ML-r²SCAN+rVV10 shifted to the HSE06 gap predicts that Si$_{10}$H$_{15}$NO (P2$_{1}$) has an Abbe number V$_{d}$ of 15.7.

ML-r²SCAN+rVV10 shifted to the HSE06 gap predicts that C2H5AgN2O5 (P21/c) has an Abbe number V$_{d}$ of 37.3.

ML-r²SCAN+rVV10 shifted to the HSE06 gap predicts that GeSi13C14 (Pmm2) has an Abbe number V$_{d}$ of 25.6.

ML-r²SCAN+rVV10 shifted to the HSE06 gap gives Ba4SrH10 (I4/m) an Abbe number V$_{d}$ of 15.0.

ML-r²SCAN+rVV10 shifted to the HSE06 gap predicts that SbF$_{5}$ (P4$_{2}$/m) has an Abbe number V$_{d}$ of 73.

ML-r²SCAN+rVV10 shifted to the HSE06 gap predicts that C20H15BrO3F (P21) has an Abbe number V$_{d}$ of 11.5.

ML-r²SCAN+rVV10 shifted to the HSE06 gap gives C$_{8}$I$_{10}$Br$_{2}$N$_{6}$Zn (P$\bar{1}$) an Abbe number V$_{d}$ of 12.2.

ML-r²SCAN+U shifted to the HSE06 gap gives BaYPaO$_{5}$ (C2/c) an Abbe number V$_{d}$ of 40.9.

ML-r²SCAN+U shifted to the HSE06 gap predicts that Sn$_{3}$(AsO$_{4}$)$_{2}$(O$_{2}$)$_{4}$ (P1) has an Abbe number V$_{d}$ of 37.3.

ML-r²SCAN+U shifted to the HSE06 gap predicts that KV$_{3}$Si$_{2}$O$_{9}$ (P6$_{3}$/mmc) has an Abbe number V$_{d}$ of 14.2.

ML-r²SCAN+U shifted to the HSE06 gap gives Cu4CoO6 (R-3c) an Abbe number V$_{d}$ of 4.95.

ML-r²SCAN+rVV10 shifted to the HSE06 gap predicts that C10H13N3O7 (P21) has an Abbe number V$_{d}$ of 24.4.

ML-r²SCAN+rVV10 shifted to the HSE06 gap predicts that C12H14N2O6V2Zn (P-1) has an Abbe number V$_{d}$ of 19.0.

ML-r²SCAN+rVV10 shifted to the HSE06 gap gives KCl$_{5}$ (Cm) an Abbe number V$_{d}$ of 13.9.

ML-r²SCAN+rVV10 shifted to the HSE06 gap gives Cs2Mn3Br8 (P21) an Abbe number V$_{d}$ of 31.9.

ML-r²SCAN+U shifted to the HSE06 gap gives NiPt$_{3}$O$_{6}$ (Pbam) an Abbe number V$_{d}$ of 8.4.

ML-r²SCAN+rVV10 shifted to the HSE06 gap gives C$_{26}$H$_{36}$Cd$_{2}$N$_{2}$S$_{6}$ (P$\bar{1}$) an Abbe number V$_{d}$ of 21.6.

ML-r²SCAN shifted to the HSE06 gap gives AcGa$_{7}$O$_{12}$ (P$\bar{1}$) an Abbe number V$_{d}$ of 43.3.

ML-r²SCAN shifted to the HSE06 gap gives BaAg$_{2}$HfF$_{8}$ (P6$_{3}$) an Abbe number V$_{d}$ of 68.

ML-r²SCAN shifted to the HSE06 gap + spin-orbit coupling predicts that CaPb$_{2}$SnCl$_{8}$ (P2/m) has an Abbe number V$_{d}$ of 13.4.

ML-r²SCAN shifted to the HSE06 gap predicts that Na$_{4}$Zn$_{3}$H$_{10}$ (I4/mmm) has an Abbe number V$_{d}$ of 21.2.

ML-r²SCAN shifted to the HSE06 gap gives LaSbO4 (P21/c) an Abbe number V$_{d}$ of 40.7.

ML-r²SCAN+rVV10 shifted to the HSE06 gap predicts that P$_{8}$H$_{10}$FN$_{3}$O$_{5}$ (P$\bar{1}$) has an Abbe number V$_{d}$ of 32.4.

ML-r²SCAN+rVV10 shifted to the HSE06 gap gives CaZnIn$_{2}$Cl$_{6}$ (R$\bar{3}$) an Abbe number V$_{d}$ of 21.0.